Learned estimates of DFT results for known or invented materials:

hexagonal Zr5Al3C(10-10)/orthorhombic ZrPtGe(101) stack by ML-r2SCAN+rVV10 (remark: this method failed a lab check) => work of separation 3.4 J/m²